# Learned estimates of DFT results for real and hypothetical materials

Task: estimate the ML-r2SCAN meta-GGA result for a TiFe$_2$Ga contact to AlGaAs$_2$(110).
Answer: interfacial energy 0.99 J m⁻²

Q: What does ML-r²SCAN+rVV10 with HSE06 band edges give for NdPO$_4$(010)/Sc$_2$O$_3$(110) (remark: 4f levels left out)?
A: The valence band offset E$_v$(NdPO$_4$) − E$_v$(Sc$_2$O$_3$) is -0.97 eV.

Task: estimate the ML-r²SCAN+rVV10 with HSE06 band edges result for monolayer HfS2 on Bi(01-12) (remark: this method failed a lab check).
Answer: n-type Schottky barrier height 0.26 eV

Q: What does ML-r²SCAN+rVV10 with HSE06 band edges give for NdN(100)/6H SiC(0001)B (remark: 4f levels left out)?
A: The valence band offset E$_v$(NdN) − E$_v$(SiC) is 0.32 eV.

Q: What does ML-HSE06, on the structure from r²SCANh give for KNbS$_5$ (space group P2$_1$/c)?
A: The high-frequency dielectric constant (HSE06) is 5.22.

Q: What does ML-r²SCAN+rVV10 give for BaZnIrO$_5$(001) (space group C2/c)?
A: The VBM depth below vacuum is 4.91 eV.

Task: estimate the ML-r2SCAN meta-GGA result for SrAl4Pt2 (space group P42/mnm).
Answer: shear modulus G 48.9 GPa

Task: estimate the ML-r2SCAN meta-GGA result for Ca$_2$ZnN$_2$ (space group C2/m).
Answer: formation energy from the elements -0.79 eV/atom